1. EuTmAgSe3 in Cmcm: ML-r2SCAN shifted to the HSE06 gap birefringence at long wavelengths 0.130
2. Cs<sub>2</sub>Ca<sub>3</sub>Cl<sub>8</sub> in No. 12: ML-r2SCAN+rVV10 shifted to the HSE06 gap birefringence at long wavelengths 0.0061
3. K<sub>3</sub>Ba<sub>2</sub>Pr<sub>3</sub>Si<sub>2</sub>S<sub>12</sub> in No. 166: ML-r2SCAN+rVV10 shifted to the HSE06 gap birefringence at long wavelengths 0.031
4. ordered RbBa<sub>0.5</sub>Ca<sub>0.5</sub>As in No. 115: ML-r2SCAN+rVV10 shifted to the HSE06 gap birefringence at long wavelengths 0.0242